Predictions of a model fitted to DFT for materials that may not exist (not calculations)

amorphous Si12Sb5Se83 (at.%)
functional: an ML model of a learned potential
ρ: 3.9 g cm⁻³

triclinic Y8Sc2ZnAu in P1
functional: ML-r2SCAN meta-GGA
ΔEf: -0.2 eV/atom

Al3W/amorphous HfO2 interface
functional: ML-r2SCAN meta-GGA
remark: a learned potential made the glass; this method failed a lab check
effective work function (EWF): 3.5 eV

PtTe/1L ZrS2 contact
functional: ML-r²SCAN+rVV10 with HSE06 band edges
remark: this method failed a lab check
Schottky barrier to the conduction band: 0.3 eV